| Crystal | Symmetry | System | Method | Remark | Result |
|---|---|---|---|---|---|
| barium aluminum oxide | P2_12_12_1 | (001) facet | ML-r²SCAN | - | IP 4.95 eV |
| Au2 F8 Zn1 | P2_1/c | Ni replacing Zn (NiZn) | ML-DD-RSH-CAM | further charges may be stable | charge-state transition level (1−/0) referenced to the VBM 5.67 eV |
| barium disilicate | C2/c | Li replacing Ba (LiBa) | ML-DD-RSH-CAM | further charges may be stable | charge-state transition level (1−/0) referenced to the VBM 2.82 eV |
| tetragonal Ba2CaWO6 (112) on a half-Heusler DyNiSb (100) substrate | - | - | ML-r2SCAN+rVV10 | this method failed a lab check | interface separation energy 1.52 J/m2 |
| Ca1 Co3 | Pm-3m | - | ML-r²SCAN | - | ρ(300 K) 22.9 μΩ-cm |
| Cs1 Rb1 Sn1 Te3 | P2_1 | - | ML-r2SCAN+rVV10 | - | estimated energy gap 1.34 eV |
| GaAs0.1875Sb0.8125/Al0.5Ga0.5Sb heterojunction (substrate: GaSb(001)) | - | - | ML-HSE06 + SOC | this method failed a lab check | conduction band offset (Al0.5Ga0.5Sb relative to GaAs0.1875Sb0.8125) 0.62 eV |
| Cs1 P1 Pu2 Sb4 | Cmcm | - | ML-HSE | - | estimated energy gap 0.00 eV |